* bilayer CdPSe3: ML-r²SCAN+rVV10 (remark: this method failed a lab check) work of separation 0.249 J/m²
* bilayer Sr2CuO2Br2: ML-r²SCAN+rVV10 (remark: this method failed a lab check) work of separation 0.297 J/m²
* bilayer SnTeS4: ML-r²SCAN+rVV10 (remark: this method failed a lab check) work of separation 0.254 J/m²
* bilayer ReSeS: ML-r²SCAN+rVV10 (remark: this method failed a lab check) work of separation 0.333 J/m²
* two-layer Li2CrS4 slab: ML-r²SCAN+rVV10 (remark: this method failed a lab check) work of separation 0.252 J/m²
* two-layer BiOI slab: ML-r²SCAN+rVV10 (remark: this method failed a lab check) work of separation 0.270 J/m²
* two-layer CoBr3 slab: ML-r²SCAN+rVV10 (remark: this method failed a lab check) work of separation 0.224 J/m²
* two-layer LuLaTe3 slab: ML-r²SCAN+rVV10 (remark: this method failed a lab check) work of separation 0.293 J/m²